Read every value below as a machine-learned estimate of what the stated method would give, not as a calculation or measurement. Some random noise has been added.

In this work, the pairwise binding energy for the Cl-on-S substitution paired with the Pd interstitial at nearest-neighbour distance in WS2 (P63/mmc) (remark: all defects neutral) at the ML-HSE06 level is 0.5 eV.
The short answer is that the ML-HSE06 pair binding energy (energy of the isolated neutral defects minus that of the neutral pair) for one Cl atom in place of a host O atom directly beside substitutional Ca on the Be site in BeO is 0.5 eV.
Note on RuAl(110)/Re-ended ReB2(0001) (rhenium diboride structure) with P impurities at 5.9e14 cm⁻² between film and substrate (remark: this method has passed no lab check, and failed one on pairs that react): work of separation after relaxation with ML-r2SCAN+rVV10 is about 2.8 J/m2.
Method: ML-r2SCAN; property: relaxed interfacial work of separation; structure: Pd(001) on ZrO2(101) (tetragonal zirconia structure) with 9.9e14 atoms/cm² of Cl where the two meet (remark: not checked against measurements); value: about 0.0 J/m2.
Within ML-HSE06, the defect-defect binding energy for the nearest-neighbour pair of Be on the Ge sublattice and one Cl atom in place of a host Ge atom in germanium (remark: all defects neutral) comes to 1.30 eV.
This section concerns As substituting for Sb adjacent to Ti substituting for Ga in zinc-blende GaSb, whose neutral-pair binding energy in ML-HSE06 is 0.66 eV.
Note on Nb(110) bonded to La2O3(0001) (A-type sesquioxide structure) with 6.4e14 atoms/cm² of N in between (remark: not checked against measurements): relaxed separation energy per unit area with ML-r2SCAN is 1.4 J/m².
Next is the interface between Cr(110) and FeB-type TiB(101) containing 0.42 ML of B (remark: not checked against measurements), where ML-r2SCAN puts the relaxed adhesion energy (work per area to split the interface, minimized over which surface keeps the impurity) at 4.75 J/m².
For Pd(111)/polar orthorhombic hafnia-type HfO2(210) with 10.5 B atoms per square nanometre between film and substrate (remark: this method failed a lab check: a work of adhesion's change between two substrates), we find the ML-r2SCAN+rVV10 work of separation (relaxed separated slabs minus the joined interface, per unit area, with the impurity on its preferred side) to be 1.80 J/m2.
As for VIr on Si(111) with a single Ni interstitial at the interface (remark: an idealized interface), the dopant segregation energy with ML-r2SCAN comes out at -1.8 eV.
With the ML-HSE06 functional, the pair dissociation energy (energy needed to split the neutral pair into isolated neutral defects) for substitutional Be on the Ge site next to an interstitial Hf atom in SiGe (F-43m) works out to 2.4 eV.
What does ML-HSE06 give for the stepwise interstitial binding energy of an interstitial Al atom added to a vacancy with one Sn on neighbouring lattice sites in germanium (remark: all defects neutral)? 4.7 eV.
